Yes — the room-temperature ML-estimated ΔH_f of Ba2HAsO5 (space group P2_1/c) is -2.41 eV/at..

Yes — the room-temperature ML-estimated ΔH_f of NdP6 is -0.58 eV/at..